Estimates for ideal, clean interfaces

BaMoO3(100) [Pm-3m] on top of RuO2(110) [P42/mnm] by estimated r2SCAN+rVV10 => ideal work of separation 2.17 J/m^2
NiSb(10-10) [P63/mmc] on top of GdGaO3(100) [Pnma] by estimated r2SCAN+rVV10 (remark: this method failed a lab check: work of separation) => ideal work of separation 0.77 J/m^2
Pm-3m TaIr3(100) on I-4 ZnGa2Te4(100) by estimated r2SCAN+rVV10 (remark: this method failed a lab check: work of separation) => ideal work of separation 2.36 J/m^2
Zr2Ni(110) [I4/mcm] on top of YZn(100) [Pm-3m] by estimated r2SCAN+rVV10 => ideal work of separation 3.07 J/m^2
HoHg(110) [Pm-3m] on top of Si2N2O(110) [Cmc21] by estimated r2SCAN+rVV10 (remark: this method failed a lab check: work of separation) => ideal work of separation 2.5 J/m^2
Pd3B(110) [Pnma] on top of PdHg(101) [P4/mmm] by estimated r2SCAN+rVV10 => ideal work of separation 2.66 J/m^2
P21/c MoO2(10-1) on Fm-3m Co(111) by estimated r2SCAN+rVV10 => ideal work of separation 2.09 J/m^2
Pm-3m ScPt(110) on P4/mmm PdHg(101) by estimated r2SCAN+rVV10 => ideal work of separation 2.36 J/m^2